ML estimates for possibly hypothetical materials (not calculations).

compound  space group  system  method  lattice thermal conductivity κ_pure of isotopically pure material [W m-1 K-1]
Ca2O6SbTa  Cmc21, No. 36  temp. 300 K  ML-DFT-r2SCAN  1.60